Estimated by a model fitted to DFT

1. La(111)/Zr-terminated CaZrO3(010): ML-r2SCAN+rVV10 (remark: this method failed a lab check: a work of adhesion's change between two substrates) interfacial work of separation 1.55 J/m2
2. P-4m2 InGaP2(001) [zincblende (100)] on R-3m Cs2O(10-14): ML-r2SCAN+rVV10 interfacial work of separation 1.13 J/m2
3. TeO3(01-12) with a tetragonal MoO2(100) overlayer: ML-r2SCAN+rVV10 (remark: this method failed a lab check: work of separation) interfacial work of separation 2.87 J/m2
4. Ca(111)/CaZrO3(001): ML-r2SCAN+rVV10 (remark: this method failed a lab check: a work of adhesion's change between two substrates) interfacial work of separation 1.14 J/m2